Estimates, from a fitted model

# ML-estimated characteristic Debye temperature [K]; ML-estimated modulus of compression [gigapascals]; ML-estimated Young modulus [gigapascals]; ML-estimated shear modulus [gigapascals]; ML-estimated melting point [kelvin]
Ru₇C₃: 460 310 307 120 1871
InZr₂Ni₂Ga: 350 140 182 69 1477
DySbIn: 200 58 78 30 1470
NdAlS3: 350 90 101 41 1505
Cs3Cd2SbO6: 230 58 60 23 1302
CuRh₂Se₃.₈₄Te₀.₁₆: 190 100 64 24 1214
NdTiCe: 170 40 46.7 18 1090
Hg2SiO4: 230 90 69 26 1035
RbCO2F5 [Cc]: 170 9 12.4 4.7 289
Ti₃Se₀.₂In₀.₈: 340 110 130 49 1638
YRe₂GeO: 300 190 200 76 2168
Se₀.₉S₀.₁: 150 15 25.1 10 467
Fe3Sb4: 270 76 109 42 1117
Cd₃Co₇: 300 130 122 44 1271
Mg₂CrGa₆: 290 73 88 33 848
Fe₂.₈Re₀.₂CoAl₄: 550 170 241 100 1527
Mn₃Sn₀.₂₂P₀.₇₈: 400 110 169 66 1358
CeCu₇.₄₇Al₄.₅₃ [I4/mmm, no. 139]: 370 110 155 59 1300
AlO: 660 130 171 66 1923
RuPb2: 160 90 80 29 992
Ba2Sr3Ce5O15: 390 110 144 57 2179
CuGe₁.₈₅Si₀.₁₅P₃: 440 90 128 52 1077
LaNi₂PGe₀.₉₇Sn₀.₀₃: 370 120 157 60 1625
HfSbAu₂: 170 130 88 31 1441